Source of all values: a machine-learned model estimating the named method's output, not calculations or measurements. Some random noise has been added.

If ML-HSE06 is used for a nearest-neighbor Fe_{Ge}–Fe_{Ge} pair in diamond-cubic Ge (Fd-3m), the resulting binding energy (positive if they attract) (between neutral defects) is about 1.19 eV.
This section concerns interstitial Pd at the interface that Ge(111) forms with In (remark: an idealized interface), whose segregation energy (minimum dopant energy over interface sites minus its energy within the semiconductor) in ML-r2SCAN is -2.18 eV.
Result for Ru replacing Ge next to Ba replacing Si in zinc-blende Si0.5Ge0.5 (long-range-ordered alloy), ML-HSE06 level, Eb (neutral defects, positive means attraction): 1.87 eV.
This section concerns a substitutional Zn atom at the interface that Ge(100) forms with YGa (remark: an idealized interface), whose minimum segregation energy (interface minus semiconductor interior, at the most favourable site) in ML-r2SCAN is -1.3 eV.
For the S_O-H_i complex in wurtzite beryllia, ML-HSE06 gives the binding energy (positive if they attract) (between neutral defects) as -0.4 eV.
Evaluating the segregation energy (minimum dopant energy over interface sites minus its energy within the semiconductor) for Nb at an interstitial site in the interfacial region of CuAl/Si(100) (remark: an idealized interface) with ML-r2SCAN gives -1.2 eV.
Checked the ML-r2SCAN relaxed separation work (lower of the values for leaving the impurity on the film or on the substrate) for a film of Pb(001) on Mo2C(101) with Si at 10.2 atoms per nm² at the interface (remark: not checked against measurements) and got 0.8 J/m2.
Our ML-r2SCAN estimate of the segregation energy (dopant energy at the best interface site minus that inside the semiconductor) for the Cu_i defect placed at the ErAs-on-SiGe(100) interface (remark: an idealized interface) is -2.76 eV.
For the V3Ge/Si(100) interface with substitutional Te (remark: an idealized interface), the interfacial dopant segregation energy at the ML-r2SCAN level of theory is about -1.8 eV.
For reference, the ML-r2SCAN relaxed work of adhesion for the interface between Cu(111) and HfSiO4(101) containing Mn at a dose of 6.9e14 cm^-2 (remark: not checked against measurements) is about 1.6 J/m2.
Question: For the F_i–F_i pair in diamond cubic elemental silicon, what is the E_bind (neutral pair from neutral constituents, energy cost of separating the pair) in ML-HSE06? Answer: about 1.1 eV.
For an extra Nb atom between lattice sites trapped by a vacancy with three N on neighbouring lattice sites in elemental silicon-I, the capture energy (drop in energy on adding one neutral interstitial to the neutral cluster) at the ML-HSE06 level of theory is 1.73 eV.
